Surrogate-model predictions

Crystal; Space group; Case; Functional; Result
GaSb; -; Mo interstitial in charge state +2, zinc-blende; ML-predicted HSE06; rate-limiting migration barrier 1.23 eV
GaN; -; interstitially diffusing Ag carrying total charge +1, wurtzite; surrogate HSE06; activation energy for migration 0.78 eV
ZnSe; F-43m; S hopping via vacancies, zinc-blende, on Se's site, paired with a vacancy of Se, charge +2; ML-estimated HSE06; migration barrier 1.52 eV
CdTe; -; interstitial P [-1], zinc-blende; ML-estimated HSE06; kinetic barrier to long-range diffusion 0.76 eV